Within ML-r²SCAN with HSE06 band edges, arsenic substituting for selenium in tetragonal AgBaSeF in P4/nmm (remark: further charges may be stable) is found to have a charge-state transition level (+1/0) referenced to the VBM of 0.3 eV.
Within ML-r²SCAN with HSE06 band edges, Se vacancy in PrCuSe2 in P21/c (remark: further charges may be stable; 4f levels left out) is found to have a charge-state transition level (+1/0) referenced to the VBM of 1.0 eV.
Within ML-r²SCAN with HSE06 band edges, magnesium substituting for thorium in triclinic NbTa6Th3Lu3O28 in P-1 (remark: further charges may be stable) is found to have a charge-state transition level (+1/0) referenced to the VBM of 1.0 eV.
A silicon-on-zinc antisite in orthorhombic ZnBaSiS4 in Ama2 was studied in ML-r²SCAN+rVV10 with HSE06 band edges (remark: further charges may be stable), where its charge-state transition level (+1/0) referenced to the VBM equals 2.0 eV.
Interstitial cerium in monoclinic Y4CeAcCs6S12 in C2/m was studied in ML-r²SCAN+rVV10 with HSE06 band edges (remark: further charges may be stable), where its charge-state transition level (+1/0) referenced to the VBM equals 2.6 eV.
Nitrogen substituting for oxygen in monoclinic V2O11Se2 in C2/c was studied in ML-DD-RSH-CAM (remark: further charges may be stable), where its charge-state transition level (+1/0) referenced to the VBM equals 2.6 eV.
Within ML-r²SCAN+rVV10 with HSE06 band edges, a chlorine-on-oxygen antisite in tetragonal Gd2O2ICl in P4mm (remark: further charges may be stable) is found to have a charge-state transition level (+1/0) referenced to the VBM of 4.1 eV.
Nitrogen substituting for oxygen in rhombohedral Ga3O7P in R3m was studied in ML-hybrid DFT (HSE06) (remark: further charges may be stable), where its charge-state transition level (+1/0) referenced to the VBM equals 1.1 eV.
Within ML-hybrid DFT (HSE06), bromine substituting for selenium in orthorhombic Pd3Nb2Se8 in Pbam (remark: further charges may be stable) is found to have a charge-state transition level (+1/0) referenced to the VBM of 0.8 eV.
Within ML-hybrid DFT (HSE06), lanthanum substituting for mercury in monoclinic Zn2Hg2AsP3 in C2 (remark: further charges may be stable) is found to have a charge-state transition level (+1/0) referenced to the VBM of 0.8 eV.
Chlorine substituting for tellurium in tetragonal Sr2TeF2 in I4/mmm was studied in ML-r²SCAN with HSE06 band edges (remark: further charges may be stable), where its charge-state transition level (+1/0) referenced to the VBM equals 2.8 eV.
A phosphorus-on-zinc antisite in rhombohedral Zn4NaP3 in R-3m was studied in ML-r²SCAN with HSE06 band edges (remark: further charges may be stable), where its charge-state transition level (+1/0) referenced to the VBM equals 0.6 eV.